Machine-learning estimates, not calculations

Fm-3m Rh2P(111) on P63/mmc Zr(10-11)
functional: estimated r2SCAN+rVV10
interfacial work of separation: 3.85 J m⁻²

Sb2Te(0001) (P-3m1)/AgGaTe2(110) (I-42d) junction
functional: estimated r2SCAN+rVV10
remark: this method failed a lab check: work of separation
interfacial work of separation: 0.23 J m⁻²

NbIr3(100) (Pm-3m)/FeCo(110) (Pm-3m) junction
functional: estimated r2SCAN+rVV10
interfacial work of separation: 5.15 J m⁻²

BiI3(0001) (R-3)/Ca2PI(0001) (R-3m) junction
functional: estimated r2SCAN+rVV10
interfacial work of separation: 0.14 J m⁻²

PtCoO2(11-20) (R-3m)/CdTe(100) (F-43m) junction
functional: estimated r2SCAN+rVV10
remark: this method failed a lab check: work of separation
interfacial work of separation: 1.16 J m⁻²

Im-3m W(100) on Pm-3m Sr3BiN(110)
functional: estimated r2SCAN+rVV10
remark: this method failed a lab check: work of separation
interfacial work of separation: 1.15 J m⁻²

W-terminated W2B(001)/Ti(0001) interface
functional: estimated r2SCAN+rVV10
remark: this method has passed no lab check, and failed one on pairs that react
interfacial work of separation: 5.64 J m⁻²

SrF2(111)/Ir(111) interface
functional: estimated r2SCAN+rVV10
remark: this method failed a lab check: a work of adhesion's change between two substrates
interfacial work of separation: 0.56 J m⁻²